Estimates, from a fitted model

For each compound: ML-estimated electron work function [eV]; ML-estimated Debye temperature θ_D [kelvins]
Bi₁.₂Sc₀.₈Se₃ 5.38, 200
BaCo₀.₂₇Fe₁.₇₃As₂ 3.12, 300
BaCrSeF 3.56, 260
Cu3Ge0.99Si0.01 (Pmmn) 4.74, 340
La₀.₇Sr₀.₃B₆ 2.51, 790
Eu₀.₀₅La₀.₉₅ 3.10, 140
Hf₂Zn 4.14, 270
Ga₆Te₇ 4.63, 180
SrRh₄ 3.36, 280
Li₆CdCl₈ (Fm3̄m) 4.75, 300
Na₃In₂P₃ 3.64, 280